| Crystal | Space group | Case | Functional | Remark | Result |
|---|---|---|---|---|---|
| Ti2N(210) deposited on GaP(110) | - | - | ML-r²SCAN+rVV10 with HSE06 band edges | this method failed a lab check | Schottky barrier to the conduction band 1.19 eV |
| monoclinic Gd(SO4)Cl | Pm | - | ML-HSE06 | - | ion-clamped dielectric constant 2.91 |
| In0.1875Ga0.8125P0.5Sb0.5/Ge0.3125Si0.6875, strained to In0.125Al0.875As (110) | - | - | ML-HSE06 + spin-orbit coupling | this method failed a lab check | barrier height for holes going from the first layer to the second layer 0.24 eV |
| F-43m AlP(110) on R-3m KNdS2(10-14) | - | - | ML-r²SCAN+rVV10 with HSE06 band edges | 4f levels left out | barrier height for holes going from the film to the substrate 0.73 eV |
| monoclinic NaPr2OsO6 | P21/c | (1 0 -1) surface, from the bulk band edges | ML-HSE06 | 4f levels left out | ionization energy 5.42 eV |
| polar orthorhombic ZrO2(100)/La2SiO5(100) heterojunction | - | - | ML-r²SCAN+rVV10 with HSE06 band edges | - | barrier height for holes going from the film to the substrate -0.41 eV |
| KTaO3/Ba0.5Pb0.5Hf0.75Ge0.25O3, strained to Sr0.5Pb0.5Hf0.5Ti0.5O3 (001) | - | - | an ML model of a dielectric-dependent hybrid + spin-orbit coupling | this method failed a lab check | barrier height for holes going from the first layer to the second layer -0.64 eV |
| BaTe(100)/Bi2Al4O9(010) heterojunction, coincidence cell 2 | - | - | ML-r²SCAN+rVV10 with HSE06 band edges | - | barrier height for holes going from the film to the substrate 2.25 eV |
| monoclinic ordered ZnGeAs0.5P1.5 | C2 | point defect Ni_Zn | ML-r²SCAN with HSE06 band edges | further charges may be stable | charge-state transition level (0/-1) referenced to the VBM 0.84 eV |
| rhombohedral Ba2Pt3O8 | R-3m | - | ML-DD-RSH-CAM with spin-orbit coupling | - | predicted energy gap 3.27 eV |
| orthorhombic CoGe3 | Cmce | - | ML-r²SCAN | - | Drude plasma frequency calculated with r2SCAN 3.57 eV |
| monoclinic Ca8Ir3Pt3Au2 | Pm | - | ML-r²SCAN | - | plasma energy ħω_p 2.70 eV |
| orthorhombic zinc gallium oxide (ZnGa2O4) | Imma | - | ML-r²SCAN+U | without LO-TO splitting | highest phonon wavenumber at q = 0 (without LO–TO splitting) 715 cm^-1 |
| triclinic CuMn2(PO4)2 | P-1 | - | ML-r²SCAN+U | - | compression modulus 82 GPa |
| amorphous Si83Ta17 oxynitride with 11% N | - | - | ML-r²SCAN | a learned potential made the glass | predicted electronic band gap taking tail states into account 2.93 eV |
| tetragonal strontium trisulfide (SrS3) | P-421m | point defect Li_i | ML-r²SCAN with HSE06 band edges | further charges may be stable | charge-state transition level (+1/0) referenced to the VBM 2.09 eV |
| LaSbS3 | P21/m | (001) surface | ML-r²SCAN+rVV10 | - | ionization energy 5.63 eV |
| cubic YMg3HgTe5 | P213 | - | ML-r²SCAN+rVV10 | - | predicted energy gap 0.00 eV |
| monoclinic Ag2CdSiTeS3 | Cm | point defect N_S | an ML model of the study of a defect (r²SCAN, against HSE06's band edges) | further charges may be stable | E_form (mid-gap Fermi level, growth conditions favoring the defect) 2.49 eV |
| orthorhombic Ca2TiO4 | Pbam | point defect V_Ti | ML-r²SCAN with HSE06 band edges | further charges may be stable | charge-state transition level (0/-1) referenced to the VBM 1.28 eV |
| monoclinic CuRhS2 | P21/m | - | an ML model of an optimally tuned hybrid with spin-orbit coupling | - | predicted energy gap 1.45 eV |
| monoclinic K4Rb3Re2C6N15 | Cm | - | ML-r²SCAN | - | electronic dielectric permittivity εel (r2SCAN meta-GGA) 2.88 |
| CrB on diamond(001) | - | - | ML-r²SCAN with HSE06 band edges | this method failed a lab check | Schottky barrier to the conduction band 4.27 eV |
| F-43m ZnSe(110) on Fdd2 Sr3As4(010) | - | - | ML-r²SCAN+rVV10 with HSE06 band edges | - | barrier height for holes going from the film to the substrate -1.10 eV |
| Mo3Al2C(100) covered by Ru4Si3(001), coincidence cell 2 | - | - | ML-r²SCAN+rVV10 | this method failed a lab check | work of separation 4.35 J/m^2 |
| melt-quenched amorphous Al0.5Mg0.25Sc0.25O0.81N0.38 | - | - | ML-r²SCAN+rVV10 | a learned potential made the glass | Young's modulus 150 GPa |
| tetragonal Hf2Pd3Pt | P4mm | neutral point defect V_Pd, at the Pd-rich extreme | ML-r²SCAN | - | defect formation energy 2.02 eV |
| rhombohedral Cd2ScPaO6 | R3 | (0001) surface, from the bulk band edges | ML-r²SCAN | - | ionization energy 5.90 eV |
| bilayer of Mg2Tl2Se5 | - | - | ML-r²SCAN+rVV10 | this method failed a lab check | work of separation 0.284 J/m^2 |
| orthorhombic Y3HfNi4 | Cmc21 | - | ML-r²SCAN | - | plasma energy ħω_p 3.06 eV |
| tetragonal Mn2AgAl3 | P4/mmm | - | ML-r²SCAN | - | predicted energy gap 0.00 eV |
| Ru | P63/mmc | dilute Au solute | ML-r²SCAN | - | heat of solution with respect to the pure elemental solute 1.45 eV |